Properties predicted by machine learning for possibly hypothetical materials (not first-principles results):

## a-(Hf₀.₅Si₀.₃Ti₀.₂)O₂
ML-r2SCAN with HSE06's shift results
remark: a learned potential made the glass; this method failed a lab check
estimated Tauc gap: 4.40 eV

## a-Zr₂₃.₁Nb₅.₂Si₄.₂O₆₇.₅
ML-r2SCAN with HSE06's shift results
remark: a learned potential made the glass; this method failed a lab check
estimated Tauc gap: 4.57 eV

## a-Al₂₃.₉Sr₁₁.₅Hf₃.₃Ti₂.₅O₅₈.₈
ML-r2SCAN with HSE06's shift results
remark: a learned potential made the glass; this method failed a lab check
estimated Tauc gap: 4.87 eV

## a-B₂₁.₈Si₁₀.₇Zr₄.₄O₆₃
ML-r2SCAN with HSE06's shift results
remark: a learned potential made the glass; this method failed a lab check
estimated Tauc gap: 6.19 eV

## amorphous germanium-antimony-tellurium (5 at.% Ge, 44 at.% Sb and 51 at.% Te)
ML-r2SCAN with HSE06's shift results
remark: a learned potential made the glass; this method failed a lab check
estimated Tauc gap: 0.55 eV

## a-La₂₅.₆Hf₁₂O₆₂.₄
ML-r2SCAN with HSE06's shift results
remark: a learned potential made the glass; this method failed a lab check
estimated Tauc gap: 5.23 eV

## amorphous indium-selenium-sulfur (9 at.% In, 50 at.% Se and 41 at.% S)
ML-r2SCAN with HSE06's shift results
remark: a learned potential made the glass; this method failed a lab check
estimated Tauc gap: 1.53 eV

## a-Nb₁₇.₈Ga₁₅.₁O₆₇.₁
ML-r2SCAN with HSE06's shift results
remark: a learned potential made the glass; this method failed a lab check
estimated Tauc gap: 4.39 eV

## amorphous Al46Zr46P8 oxide
ML-r2SCAN with HSE06's shift results
remark: a learned potential made the glass; this method failed a lab check
estimated Tauc gap: 5.42 eV

## amorphous Al73Si27 oxynitride with 24% N
ML-r2SCAN with HSE06's shift results
remark: a learned potential made the glass; this method failed a lab check
estimated Tauc gap: 5.19 eV

## amorphous silver-tantalum-silicon-selenium (22 at.% Ag, 15 at.% Ta, 45 at.% Si and 18 at.% Se)
ML-r2SCAN with HSE06's shift results
remark: a learned potential made the glass; this method failed a lab check
estimated Tauc gap: 1.29 eV

## amorphous Y/Zr-doped Al₂O₃ (14 cation % Y and 9 cation % Zr)
ML-r2SCAN with HSE06's shift results
remark: a learned potential made the glass; this method failed a lab check
estimated Tauc gap: 5.72 eV

## amorphous B43N37Hf20 oxide
ML-r2SCAN with HSE06's shift results
remark: a learned potential made the glass; this method failed a lab check
estimated Tauc gap: 4.66 eV

## a-Zr₁₇.₈Hf₁₁.₃La₅.₁O₆₅.₈
ML-r2SCAN with HSE06's shift results
remark: a learned potential made the glass; this method failed a lab check
estimated Tauc gap: 5.22 eV

## amorphous Nb76Sc24 oxynitride with 50% N
ML-r2SCAN with HSE06's shift results
remark: a learned potential made the glass; this method failed a lab check
estimated Tauc gap: 2.96 eV

## a-Si₁₆.₃Sn₉.₇Al₈.₇O₆₅.₂
ML-r2SCAN with HSE06's shift results
remark: a learned potential made the glass; this method failed a lab check
estimated Tauc gap: 4.09 eV

## a-Si₂₁.₁Ge₅.₆W₃.₆Zn₂.₆O₆₇
ML-r2SCAN with HSE06's shift results
remark: a learned potential made the glass; this method failed a lab check
estimated Tauc gap: 5.03 eV

## a-Al₂₁.₁Ge₈.₈W₅.₃O₆₄.₉
ML-r2SCAN with HSE06's shift results
remark: a learned potential made the glass; this method failed a lab check
estimated Tauc gap: 4.55 eV

## a-Hf₂₈.₉Y₁₁.₃O₂₉.₉N₂₉.₉
ML-r2SCAN with HSE06's shift results
remark: a learned potential made the glass; this method failed a lab check
estimated Tauc gap: 3.22 eV

## a-W₁₉.₈Ge₇O₇₃.₃
ML-r2SCAN with HSE06's shift results
remark: a learned potential made the glass; this method failed a lab check
estimated Tauc gap: 4.13 eV

## a-Ti₁₅Nb₁₂.₅La₄.₅O₆₈
ML-r2SCAN with HSE06's shift results
remark: a learned potential made the glass; this method failed a lab check
estimated Tauc gap: 4.16 eV

## a-Si₂₅.₂Al₁₃O₄₅.₈N₁₆.₁
ML-r2SCAN with HSE06's shift results
remark: a learned potential made the glass; this method failed a lab check
estimated Tauc gap: 5.65 eV

## amorphous germanium-tellurium-selenium (22 at.% Ge, 10 at.% Te and 68 at.% Se)
ML-r2SCAN with HSE06's shift results
remark: a learned potential made the glass; this method failed a lab check
estimated Tauc gap: 1.52 eV

## amorphous Ag78Ge8P8Ca6 oxide
ML-r2SCAN with HSE06's shift results
remark: a learned potential made the glass; this method failed a lab check
estimated Tauc gap: 2.19 eV